{"compound": "I4/mmm In(001) on I4122 CdAs2(110)", "method": "ML-r2SCAN+rVV10 with HSE06 band edges", "remark": "this method failed a lab check", "electron barrier height [eV]": 0.2}
{"compound": "Sr(0001)/SrN2O6(100) interface", "method": "ML-r2SCAN+rVV10 with HSE06 band edges", "remark": "this method failed a lab check", "electron barrier height [eV]": 0.6}
{"compound": "NbSb2(20-1)/MgI2(01-11) interface", "method": "ML-r2SCAN+rVV10 with HSE06 band edges", "remark": "this method failed a lab check", "electron barrier height [eV]": 2.5}
{"compound": "TiN(100)/BAs(110) interface", "method": "ML-r2SCAN+rVV10 with HSE06 band edges", "remark": "this method failed a lab check", "electron barrier height [eV]": 1.3}
{"compound": "V(100)/Zn2SnO4(001) [spinel (100)] interface", "method": "ML-r2SCAN+rVV10 with HSE06 band edges", "remark": "this method failed a lab check", "electron barrier height [eV]": -0.2}
{"compound": "PdTe(0001)/Rb2O(111) interface, lattice match 3", "method": "ML-r2SCAN+rVV10 with HSE06 band edges", "remark": "this method failed a lab check", "electron barrier height [eV]": 2.1}
{"compound": "NbB2(10-11)/hexagonal CdSe(10-10) interface", "method": "ML-r2SCAN+rVV10 with HSE06 band edges", "remark": "this method failed a lab check", "electron barrier height [eV]": 0.0}
{"compound": "Cmcm CaAg(010) on P63cm GdInO3(11-20)", "method": "ML-r2SCAN+rVV10 with HSE06 band edges", "remark": "this method failed a lab check; 4f levels left out", "electron barrier height [eV]": 0.0}
{"compound": "hexagonal NbN(10-10)/K2HgO2(001) interface", "method": "ML-r2SCAN+rVV10 with HSE06 band edges", "remark": "this method failed a lab check", "electron barrier height [eV]": 2.7}
{"compound": "Pm-3m Ti3AlN(110) on Pnma LaCrO3(001)", "method": "ML-r2SCAN+rVV10 with HSE06 band edges", "remark": "this method failed a lab check", "electron barrier height [eV]": 1.6}
{"compound": "LaSe(100)/AgInS2(101) interface", "method": "ML-r2SCAN+rVV10 with HSE06 band edges", "remark": "this method failed a lab check", "electron barrier height [eV]": -0.1}
{"compound": "V2B3(010)/B6P(10-11) interface, lattice match 3", "method": "ML-r2SCAN+rVV10 with HSE06 band edges", "remark": "this method failed a lab check", "electron barrier height [eV]": 1.5}
{"compound": "In(101)/PtO2(110) interface", "method": "ML-r2SCAN+rVV10 with HSE06 band edges", "remark": "this method failed a lab check", "electron barrier height [eV]": 0.9}
{"compound": "TiAl3(112)/BaMg2Sb2(0001) interface", "method": "ML-r2SCAN+rVV10 with HSE06 band edges", "remark": "this method failed a lab check", "electron barrier height [eV]": 0.4}
{"compound": "Nb(110)/YTaO4(010) interface", "method": "ML-r2SCAN+rVV10 with HSE06 band edges", "remark": "this method failed a lab check", "electron barrier height [eV]": 1.0}
{"compound": "Sb2Te(0001)/GaSb(110) interface", "method": "ML-r2SCAN+rVV10 with HSE06 band edges", "remark": "this method failed a lab check", "electron barrier height [eV]": 0.6}